Machine-learning estimates, not calculations

ML-predicted r2SCAN+rVV10 run on Ag3AsSe3(11-20) covered by Sn(100) (remark: this method failed a lab check: work of separation) finished: work of separation = 0.74 J/m²
ML-predicted r2SCAN+rVV10 run on Rb2PtCl6(110) covered by Ca3SnO(110) finished: work of separation = 1.47 J/m²
ML-predicted r2SCAN+rVV10 run on R3m NiS(11-20) on P-421c Pd4Se(100) finished: work of separation = 2.18 J/m²
ML-predicted r2SCAN+rVV10 run on ThNi2(10-11) covered by LaCuO3(11-20) finished: work of separation = 4.29 J/m²
ML-predicted r2SCAN+rVV10 run on NaLuS2(0001) covered by AlAs(110) finished: work of separation = 0.3 J/m²
ML-predicted r2SCAN+rVV10 run on V8N(100) covered by Na(100) finished: work of separation = 1.34 J/m²
ML-predicted r2SCAN+rVV10 run on Ti8C5(01-12) covered by PrMg2(100) finished: work of separation = 2.29 J/m²
ML-predicted r2SCAN+rVV10 run on tetragonal ZrO2(100) covered by β-W(110) (remark: this method failed a lab check: work of separation) finished: work of separation = 2.62 J/m²
ML-predicted r2SCAN+rVV10 run on YGe3(001) covered by Bi(0001) finished: work of separation = 0.69 J/m²
ML-predicted r2SCAN+rVV10 run on C2/m NbSb2(20-1) on Cmc21 Gd3GaO6(110) (remark: this method failed a lab check: work of separation) finished: work of separation = 0.56 J/m²
ML-predicted r2SCAN+rVV10 run on Pnma ZrGe(001) on P213 RuSi(100) (remark: this method failed a lab check: work of separation) finished: work of separation = 2.89 J/m²
ML-predicted r2SCAN+rVV10 run on NbO(110)/Ga(010) interface (remark: this method has passed no lab check, and failed one on pairs that react) finished: work of separation = 2.54 J/m²
ML-predicted r2SCAN+rVV10 run on Rb2TeCl6(111) covered by Pt(111) (remark: this method failed a lab check: work of separation) finished: work of separation = 0.5 J/m²
ML-predicted r2SCAN+rVV10 run on Pd2Ge(10-10) covered by IrO2(110) finished: work of separation = 2.14 J/m²
ML-predicted r2SCAN+rVV10 run on BaAu2P4(001) covered by Y3Ge5(010) (remark: this method failed a lab check: work of separation) finished: work of separation = 1.59 J/m²
ML-predicted r2SCAN+rVV10 run on P-6m2 MoP(10-10) on Fd-3m YPt2(111) finished: work of separation = 3.13 J/m²